Surrogate-model predictions

When the complex formed by potassium replacing hafnium and tantalum replacing hafnium in monoclinic HfO2 (P21/c, no. 14) is calculated with ML-estimated HSE06, the association energy for Fermi energy at mid-gap (isolated defects minus complex) is 0.94 eV. When the complex formed by scandium replacing titanium and an oxygen vacancy defect in rutile TiO2 is calculated with surrogate HSE06, the association energy for Fermi level at the host's own trapped hole's level (isolated defects minus complex) is -0.01 eV. When the complex formed by hydrogen in an interstitial position and lithium in an interstitial position in Ge is calculated with ML-estimated HSE06, the association energy for H_i′ + Li_i• -> (H_i-Li_i)× (isolated defects minus complex) is 0.92 eV. When the complex formed by arsenic replacing silicon and phosphorus replacing carbon in zincblende SiC is calculated with ML-predicted HSE06 (remark: shallow levels aren't counted), the ε(+2/+1) − Ev is 1.91 eV. We ran surrogate HSE06 on the complex formed by tantalum replacing aluminum and zinc replacing aluminum in AlN and found that its association energy for neutral defects (isolated defects minus complex) is 4.17 eV. When the complex formed by carbon replacing hafnium and iron in an interstitial position in ordered Hf0.5Zr0.5O2 (Pc, no. 7) (alloy in an ordered configuration) is calculated with ML-predicted HSE06, the association energy for C_Hf• + Fe_i•••• -> (C_Hf-Fe_i)••••• (isolated defects minus complex) is 1.63 eV. We ran ML-predicted r2SCAN on Cr migration by the vacancy mechanism in Ru (P63/mmc) (hcp, on Ru's site, paired with a vacancy of Ru) and found that its migration barrier is 2.12 eV. When diffusion of interstitial fluorine in tetragonal SrTiO3 (I4/mcm, no. 140) (q=+1) is calculated with estimated r2SCAN, the migration barrier is 1.81 eV.